Mn3Ge2C6? ML-estimated Debye temperature is 600 K.
yeah Ga0.95Sn0.05Cu has an ML-estimated Debye temperature of 271 K
If I recall correctly, CoS4Sb2 has an ML-estimated Debye temperature θ_D of 231 kelvin.
In contrast, C6N6PdRb2 has an ML-estimated Debye temperature of 101 K.